Estimated by a model fitted to DFT

ML-estimated DFT-HSE06 gives the As_O–Ca_Ga pair in monoclinic Ga2O3 an E_b (positive means attraction) for As_O[0] + Ca_Ga[−] ⇌ (As_O-Ca_Ga)[−] of -0.11 eV.
estimated DFT-HSE06 predicts that the Mn_Ge–C_i pair in α-quartz GeO2 (remark: shallow levels aren't counted) has a transition level ε(2+/+) measured from the VBM of 1.61 eV.
ML-estimated DFT-HSE06 predicts that As on N's site next to a vacancy of Si in Si2N2O in Cmc21 (remark: shallow levels aren't counted) has a transition level ε(2−/3−) measured from the VBM of 5.27 eV.
ML-DFT-r2SCAN gives diffusion of the Pt_Si-V_Si complex in cubic NiSi2 in #225 (fluorite-type) a migration barrier of 2.09 eV.
ML-predicted DFT-HSE06 predicts that the Ge_Si–Sb_C pair in 4H-SiC (remark: shallow levels aren't counted) has a transition level ε(2+/+) measured from the VBM of 0 eV.
ML-predicted DFT-HSE06 predicts that O on Si's site next to S on O's site in alpha-quartz SiO2 in P3221 has an E_b (positive means attraction) for O_Si[2−] + S_O[0] ⇌ (O_Si-S_O)[2−] of 2.46 eV.
ML-predicted DFT-HSE06 predicts that the Mg_Si–Sc_Si pair in beta-Si3N4 in #176 has an E_b (positive means attraction) for Mg_Si[−] + Sc_Si[−] ⇌ (Mg_Si-Sc_Si)[2−] of -0.28 eV.
ML-DFT-HSE06 gives the Cl_i–Cu_i pair in diamond (C) an E_b (positive means attraction) for Cl_i[−] + Cu_i[0] ⇌ (Cl_i-Cu_i)[−] of 2.02 eV.